{"formula": "Ca4Sb2S", "sg": "I-42d", "xc": "ML-r2SCAN+rVV10", "bulk modulus [GPa]": 43}
{"formula": "Na2Y2Si2PoO10", "sg": "P21/c", "xc": "ML-r2SCAN+rVV10", "bulk modulus [GPa]": 99}
{"formula": "Gd4Zr3O12", "sg": "P1", "xc": "ML-r²SCAN", "bulk modulus [GPa]": 164}
{"formula": "TiCr2Ir6Pt9", "sg": "I4/mmm", "xc": "ML-r²SCAN", "bulk modulus [GPa]": 284}